Estimates, from a fitted model

For each compound: ML-estimated work function [eV]; ML-estimated enthalpy of formation [eV/at.]; ML-estimated highest zone-centre phonon frequency [cm⁻¹]; ML-estimated Debye temperature [kelvin]
TlBi0.7Sb0.3Te2 4.75 -0.25 108 160
GaSbTeZn 4.85 -0.38 224 250
SrNi5 3.79 -0.09 292 360
Rb2Ca2TaAgS6 3.60 -1.58 403 230
Li2Er 2.76 0.02 302 190
V0.83Mo0.17O2 [P42/mnm] 5.17 -2.41 813 630
La3Bi 2.99 -0.67 117 170
YGa12 4.19 -0.21 238 280